At the ML-r2SCAN+rVV10 level, a neutral arsenic vacancy in tetragonal LaHfAs [I4/mmm, #139] (at the As-rich extreme) shows a defect formation enthalpy ΔHf of 4.77 eV.
According to ML-r2SCAN, monoclinic Sc₅HfP₆ [C2/m, #12] has an ωp of 3.76 eV.